Ga3Mo deposited on a-HfO2, interfacial oxygen 7 nm⁻²
functional: ML-r2SCAN meta-GGA
remark: a learned potential made the glass; this method failed a lab check
effective work function: 4.35 eV

CaRu on amorphous ZrO2 with 4.5 O/nm² between them
functional: ML-r2SCAN meta-GGA
remark: a learned potential made the glass; this method failed a lab check
effective work function: 3.54 eV